Estimates from a network trained on simulations for materials that may not exist (not simulated directly):

We ran an ML model of a dielectric-dependent hybrid+SOC on β-Al0.75In0.5Ga0.75O3/β-Al1.25Ga0.75O3 on β-Al1.25Ga0.75O3(−201) (remark: this method failed a lab check) and found that its VBO (β-Al0.75In0.5Ga0.75O3 − β-Al1.25Ga0.75O3) is 0.7 eV.
We ran an ML model of a dielectric-dependent hybrid+SOC on the silver niobate/lead titanate heterojunction, pseudomorphic on GdScO3(001) (remark: this method failed a lab check) and found that its VBO (AgNbO3 − PbTiO3) is -0.3 eV.
We ran an ML model of a dielectric-dependent hybrid+SOC on the β-(In0.125Ga0.875)2O3/β-(In0.25Ga0.75)2O3 heterojunction, pseudomorphic on β-Al0.25Ga1.75O3(010) (remark: this method failed a lab check) and found that its VBO (β-In0.25Ga1.75O3 − β-In0.5Ga1.5O3) is -0.1 eV.
We ran an ML model of a dielectric-dependent hybrid+SOC on Ca0.5Pb0.5SnO3/PbHf0.25Ti0.75O3 on Sr0.5Pb0.5HfO3(001) (remark: this method failed a lab check) and found that its VBO (Ca0.5Pb0.5SnO3 − PbHf0.25Ti0.75O3) is -0.3 eV.
We ran an ML model of a dielectric-dependent hybrid+SOC on the β-Al0.5In0.25Ga1.25O3/β-AlGaO3 heterojunction, pseudomorphic on β-Al1.5Ga0.5O3(010) (remark: this method failed a lab check) and found that its VBO (β-Al0.5In0.25Ga1.25O3 − β-AlGaO3) is 0.2 eV.
When the PbSn0.5Ti0.5O3/barium titanate heterojunction, pseudomorphic on K0.5Ag0.5NbO3(001) is calculated with an ML model of a dielectric-dependent hybrid+SOC (remark: this method failed a lab check), the VBO (PbSn0.5Ti0.5O3 − BaTiO3) is 0.5 eV.
When the sodium niobate/PbZr0.5Sn0.5O3 heterojunction, pseudomorphic on CaZr0.75Ti0.25O3(001) is calculated with an ML model of a dielectric-dependent hybrid+SOC (remark: this method failed a lab check), the VBO (NaNbO3 − PbZr0.5Sn0.5O3) is -0.7 eV.
We ran an ML model of a dielectric-dependent hybrid+SOC on the β-(Al0.75Ga0.25)2O3/β-Al0.5In0.25Ga1.25O3 heterojunction, pseudomorphic on β-Al0.75In0.25GaO3(−201) (remark: this method failed a lab check) and found that its VBO (β-Al1.5Ga0.5O3 − β-Al0.5In0.25Ga1.25O3) is -0.5 eV.